Machine-learning estimates, not calculations

α-quartz SiO2, S occupying one O site with a single Li atom replacing Si as its nearest neighbour by ML-predicted HSE06 → E_B (neutral) 4.91 eV
4H-SiC, Ga on Si's site next to Ge on C's site by ML-predicted HSE06 → fixed-charge binding energy for Ga_Si(-1) + Ge_C(+1) → Ga_Si–Ge_C(0) 0.79 eV
hexagonal GaN, Lu on the Ga site paired with an extra, interstitial O atom by estimated HSE06 → binding energy for Lu_Ga(0) + O_i(-2) → Lu_Ga–O_i(-2) 0.87 eV
HfO2 (space group Pca21), C on O's site next to interstitial vanadium (V, which isn't a vacancy) by ML-predicted HSE → pair binding energy (energy cost of separating the pair) for (C_O-vanadium_i)^{••••••••} formed from C_O^{••••••} + vanadium_i^{••} -1.63 eV
wurtzite ZnO (space group P63mc), 1NN complex of substitutional Al on the Zn site with La occupying one Zn site by ML-HSE06 → binding energy of the pair in charge state +2 -0.38 eV
zinc-blende GaAs (space group F-43m), F occupying one As site with Mg on the Ga sublattice as its nearest neighbour by ML-predicted HSE06 → association energy for F_As(+2) + Mg_Ga(-1) → F_As–Mg_Ga(+1) 1.55 eV
monoclinic ZrO2 (space group P21/c), nearest-neighbour configuration of B substituting for Zr and one F atom in place of a host O atom by ML-estimated HSE06 → binding energy of the complex formed via B_Zr(0) + F_O(+1) → B_Zr–F_O(+1) 0.5 eV
InGaZnO4 (space group P2/m), nearest-neighbor pair of antimony on the gallium site and a fluorine atom occupying an oxygen site, an ordered alloy by ML-predicted HSE06 → binding energy (positive if they attract) (F_O(+1) + Sb_Ga(+2) → F_O–Sb_Ga(+3)) -1.11 eV
zinc-blende SiGe, germanium-site barium complexed with vanadium at an interstitial site, an ordered alloy by estimated HSE06 → binding energy Eb for (Ba_Ge–vanadium_i)^{1+} from Ba_Ge^{0} + vanadium_i^{1+} (positive means attraction) 1.18 eV
θ-Al2O3 (space group C2/m), Se_O-Zr_Al complex by ML-HSE06 → binding energy (positive if they attract) (Fermi level at mid-gap) 0.08 eV
Si-I, Au substituting for Si as a nearest neighbour of the N interstitial by estimated HSE06 → energy gain upon Au_Si(0) + N_i(0) → Au_Si–N_i(0) 1.46 eV
wurtzite BeO (space group P63mc), Ca at a Be site next to Sc at a Be site by ML-predicted HSE06 → binding energy (positive if they attract) (Ca_Be(+1) + Sc_Be(+1) → Ca_Be–Sc_Be(+2)) -0.22 eV
C (space group Fd-3m), Mg at a C site beside a Bi_C substitution by ML-estimated HSE06 → neutral complex dissociation energy 6.17 eV
wurtzite AlN, B at a site normally held by Al next to W occupying one Al site by ML-predicted HSE06 → E_B (neutral) 0.34 eV
bixbyite In2O3 (space group Ia-3), vacancy left by a missing In atom adjacent to the Be_In substitutional defect by ML-estimated HSE06 → complex binding energy, Be_In(-1) + v_In(-2) → Be_In–v_In(-3) 0.09 eV
Si2N2O (space group Cmc21), substitutional F on the N site with interstitial Li as its nearest neighbour by ML-estimated HSE06 → binding energy (positive if they attract) (F_N(+2) + Li_i(+1) → F_N–Li_i(+3)) -1.41 eV
In0.5Ga0.5As, with In and Ga in alternate (001) planes (the real alloy is mostly random), La_Ga substitution paired with a H_i interstitial by ML-HSE06 → binding energy with the Fermi level at the valence band's top 0.27 eV
hexagonal La2O3, Si_La-Sn_La complex by ML-HSE06 → binding energy (positive if they attract) (Si_La(-1) + Sn_La(-3) → Si_La–Sn_La(-4)) 0.56 eV
β-Ga2O3, Mo_Ga-O_i pair by ML-estimated HSE06 → binding energy with the Fermi level at the host's own trapped hole's level -1.15 eV